Surrogate-model predictions

1. InGaZnO4 (P2/m), nearest-neighbour pair of the O_In substitutional defect and La on the Zn sublattice, an ordered alloy: surrogate HSE06 binding energy (positive if they attract) (La_Zn(+1) + O_In(0) → La_Zn–O_In(+1)) 0.84 eV
2. α-quartz GeO2 (P3121), substitutional Br on the O site with the Mg-on-Ge substitution as its nearest neighbour: ML-estimated HSE06 (remark: shallow levels aren't counted) transition level above valence band (+1/0) 2.25 eV
3. monoclinic HfO2 (P21/c), C_O substitutional defect with substitutional W on the Hf site as its nearest neighbour: ML-predicted HSE06 (remark: shallow levels aren't counted) 0/-1 thermodynamic level (from VBM) 3.77 eV
4. β-Si3N4, B_Si substitution next to substitutional beryllium on the silicon sublattice: ML-estimated HSE06 binding energy of the neutral pair 0.95 eV
5. hafnon, HfSiO4, Be in place of one Si atom next to Ti on the Hf site: ML-HSE06 (remark: shallow levels aren't counted) 0/-1 level relative to the VBM 1.46 eV
6. silicon, C on the Si site paired with Co substituting for Si: ML-HSE06 binding energy (positive if they attract) (Fermi level at the conduction band's bottom) 0.57 eV
7. α-Al2O3 (R-3c), complex of Cu at an Al site and a Si_O substitution: surrogate HSE06 defect-pair binding energy for Cu_Al(-1) + Si_O(+2) → Cu_Al–Si_O(+1) 3.59 eV
8. zinc-blende InP, F_P-Mn_In complex: estimated HSE06 (remark: shallow levels aren't counted) ε(0/-1) referenced to the valence band edge 1.33 eV